Estimates from a network trained on simulations for materials that may not exist:

We ran ML-HSE06 hybrid DFT on NbSbO₄ (Cc) and found that its formation enthalpy is -2.1 eV/atom.
When Ca₂ZnMoO₆ (C2/m) is calculated with ML-HSE06 hybrid DFT, the predicted VBM–CBM gap is 3.5 eV.
When the Nd₃CuSnS₇ (101̄0) surface (P6₃) (from the bulk band edges) is calculated with ML-r²SCAN+rVV10 (remark: 4f levels left out), the valence band maximum below the vacuum level is 5.7 eV.
When S_Zn in Zn₃BeS₄ (P4̄3m) is calculated with ML-HSE06 hybrid DFT (remark: further charges may be stable), the (0/+1) charge transition level above the VBM is 0.8 eV.
We ran ML-r2SCAN meta-GGA on Pt5Nb2 (C2/c) and found that its Drude plasma frequency is 2.7 eV.
We ran ML-r²SCANh on Zr₃CO₈ (Aem2) and found that its ε_inf is 4.2.
When the Y₉Mg₃C₂ (101̄2) surface (P3̄m1) is calculated with ML-RPBE, the Ead of Cl using RPBE is -3.1 eV.
We ran ML-r²SCAN+D4 on NaTi₅Se₈ (P321) and found that its formation enthalpy is -1.4 eV/atom.